1. Ir$_{6}$PSn (space group P4/mmm): ML-DFT-r2SCAN optical dielectric constant (imaginary part, 633 nm) 36.0